Calculated results with some random noise added

monoclinic HfO2, nitrogen substituting for oxygen beside lanthanum in place of one hafnium atom by approximate HSE06 (remark: the host may rearrange around La_Hf–N_O(+3); La_Hf–N_O(+2) has rearranged away from the named sites; the host may rearrange around La_Hf–N_O(+2)) -> transition level above valence band (+3/+2) 0.85 eV